Estimates, from a fitted model

ML-estimated bulk modulus K [GPa]
Sr0.5Ca0.5 | 14.5
MgAg2Pd2O6 | 118
Cd0.26Fe2.74O4 | 182
RbEu(NiAs)4 | 48.3
PrGeS | 80
Rh2Zr2O7 | 223
Hf2InN | 178
V3Er3FeI2O18 | 86
Mn3FeO7 | 158
BeSiAs2 | 87
EuIrSb2 | 80
NaAl3O8 | 104
La2InN | 68
SmTe2Br6 | 16.3
Si0.23W0.77Ge [Cmcm, no. 63] | 197
EuW2 | 132
Fe0.17Hg0.83S | 52
Ba0.37Sr0.63MnO3 | 120
ScCo2BO5 | 155
Hf2Sr2Ge [Immm, no. 71] | 49.0
Ba0.25Ca0.75BeF4 [Pnma, no. 62] | 54
Ir4C5 [C2/m, no. 12] | 260
RbBeBr3 | 12.6
Li9Sc2FeNi3 | 38.9
Zn(TaH6)H | 40.1
Zr2Mo2C3 | 228
Al2.01SiO4.43F1.18H0.82 | 130
In0.539Nb3SeTe3 | 77
Nb2Se9 | 21.4
Sr(GaSi)2 [P-3m1, no. 164] | 64
Rb5Al3F14 | 28.8
Ge2CS | 39.4